Machine-learning estimates, not calculations

1. InTe(111)/Nb<sub>3</sub>Si<sub>2</sub>(111) interface: estimated r²SCAN+rVV10 ideal work of separation (W<sub>sep</sub>) 2.23 J m⁻²
2. NiSi<sub>2</sub>(110)/MgBr<sub>2</sub>(0001) interface: estimated r²SCAN+rVV10 (remark: this method failed a lab check: work of separation) ideal work of separation (W<sub>sep</sub>) 0.24 J m⁻²
3. P63/mmc Pr(0001) on P6/mmm ScB2(0001): estimated r²SCAN+rVV10 ideal work of separation (W<sub>sep</sub>) 4.13 J m⁻²
4. V(100)/ScGe(010) interface: estimated r²SCAN+rVV10 ideal work of separation (W<sub>sep</sub>) 2.74 J m⁻²